Output of a DFT surrogate for materials that may not exist (not simulated directly).

Task: estimate the ML-HSE06 result for AgAsCl4 (No. 15).
Answer: predicted E_g (with SOC) 3.68 eV

Task: estimate the ML-r2SCAN result for GdSc3O6 (Ibca).
Answer: predicted E_g (with SOC) 3.97 eV